Formula & Space group & System & Theory & Result \\
\hline
RhIn2 & P21/c & (11-1) surface & ML-r²SCAN+rVV10 & surface energy 1.20 J/m^2 \\
rhombohedral SrNiF6(10-10)/orthorhombic BaSiO3(001) heterojunction & - & - & ML-r²SCAN+rVV10 with HSE06 band edges & valence band step from BaSiO3 to SrNiF6 -2.55 eV \\
MgSb2Te4 & P2_13 & - & ML-r²SCAN+rVV10 & compression modulus 26.5 GPa \\
Fe3GeN(021) surface & Cmmm & - & ML-DFT (r2SCAN) & E_vac − EF 4.53 eV \\